# Learned estimates of DFT results (not simulated directly)

compound & symmetry & functional & remark & result \\
\hline
aluminum titanium boron oxide glass (Ti/(Al+Ti+B) = 0.34, B/(Al+Ti+B) = 0.31) & - & ML-DFT (r2SCAN) & a learned potential made the glass & static dielectric constant 11.0 \\
(20-1) ISi2Tb3Te8 surface & C2/c & ML-DFT (r2SCAN) & 4f levels left out & ionization potential 5.64 eV \\